Estimates, from a fitted model

Columns: ML-estimated band gap E_g [eV]; ML-estimated Young's modulus [GPa]; ML-estimated thermal conductivity [W/m·K]
Cu3NbTe3S (R3m) 1.43 60 2.19
HfNiCl6 3.36 29 1.58
Ba4MgMn8O18F6 1.90 120 2.12
LiMg0.1Cd0.9As 0.76 78 3.06
Ga1.73Sb0.27Se0.15 0.73 73 6.1
As2Rh0.96Ru0.04 1.00 210 12.2
Bi4BrKO6 2.84 49 1.04
K4Ba6Si6S23Co3 2.67 43 0.97
Bi0.68Sb1.32Te3 0.16 49 1.20
Al0.9Ga0.1As0.81Sb0.19 1.77 100 11.7
Be0.95Zn0.05O 9.03 320 42.5
Zn3.1GaSn2.9O8 2.84 80 2.50
Si3Br 1.25 53 7.2
K3RbMgI3F15 4.12 28 0.74
KSbN2O8 3.76 30 1.76
Ce4YAg5O12 2.41 110 2.00